Rough figures, taken from calculations and perturbed at random

- SiO2 (P3221), Be migration by the interstitial mechanism, α-quartz, charge +2: approximate r2SCAN migration barrier (along [0 0 1]) 0.56 eV
- rhombohedral LAO, H-N pair (H_i–N_O): approximate HSE06 (remark: the host may rearrange around N_O–H_i(+2)) binding energy (positive if they attract) (N_O(+1) + H_i(+1) → N_O–H_i(+2)) 0.44 eV
- wurtzite zinc oxide (P63mc, hexagonal), N-Ag pair (N_O–Ag_Zn): approximate HSE06 (remark: the host may rearrange around N_O(+3)) binding energy (positive if they attract) (Fermi level at the valence band's top) 1.68 eV
- monoclinic gallium(III) oxide, Si-N pair (Si_Ga–N_O): approximate HSE06 transition level below conduction band (+2/+1) 3.1 eV
- wurtzite AlN (P63mc), vacancy of N next to interstitial H: approximate HSE06 transition level above valence band (-1/-2) 5.36 eV
- 4H-silicon carbide, S-N pair (S_C–N_C): approximate HSE06 transition level above valence band (+1/0) 3.23 eV
- HfZrO4 (Pc), Ga on Hf's site next to a vacancy of O, an ordered alloy: approximate HSE06 binding energy (positive if they attract) (Ga_Hf(-1) + v_O(0) → Ga_Hf–v_O(-1)) 1.04 eV
- hexagonal lanthana (P-3m1, trigonal), S hopping between interstitial positions, 2- charge state: approximate r2SCAN (remark: In r2SCAN a form with the displaced host atom further from the guest, or the host further rearranged, lies up to 1.2 eV below the lowest compact form; The lowest form's or the saddle's largest moves, in the smaller cell and then in HSE06, add up to over 0.8 Å, so HSE06's value is less sure) migration barrier (within the (0 0 1) plane) 1.25 eV
- zinc-blende ZnTe, vacancy-Cl pair (V_Te–Cl_Te): approximate HSE06 (remark: v_Te can rearrange into a lower defect) binding energy (positive if they attract) (Fermi level at the valence band's top) -0.33 eV
- cubic indium phosphide (F-43m, cubic), S-Cd pair (S_P–Cd_In): approximate HSE06 binding energy (positive if they attract) (Fermi level at the conduction band's bottom) 0.46 eV
- α-tin monoxide, vacancy-N pair (V_Sn–N_O): approximate HSE06 binding energy (positive if they attract) (between neutral defects) -0.46 eV
- ferroelectric orthorhombic hafnia, Ta-La pair (Ta_Hf–La_Hf): approximate HSE06 transition level below conduction band (+1/0) 5.15 eV
- beta-silicon nitride, Si-P pair (Si_N–P_Si): approximate HSE06 (remark: P_Si–Si_N(-2) can rearrange into a lower defect; P_Si–Si_N can rearrange into a lower defect) binding energy (positive if they attract) (P_Si(-1) + Si_N(-1) → P_Si–Si_N(-2)) 3.52 eV
- zinc-blende Si0.5Ge0.5 (F-43m, cubic), C-B pair (C_Si–B_Si), an ordered alloy: approximate HSE06 (remark: B_Si–C_Si(-1) can rearrange into a lower defect; B_Si(-1) can rearrange into a lower defect; C_Si(0) can rearrange into a lower defect) binding energy (positive if they attract) (between neutral defects) -0.73 eV
- corundum (aluminum oxide), vacancy-Y pair (V_Al–Y_Al): approximate HSE06 (remark: Y_Al–v_Al can rearrange into a lower defect) transition level below conduction band (0/-1) 6.68 eV
- Sc2O3 (Ia-3), Cu migration by the interstitial mechanism, bixbyite, charge +2, unpaired electrons: 1: approximate r2SCAN migration barrier (in all three dimensions) 0.63 eV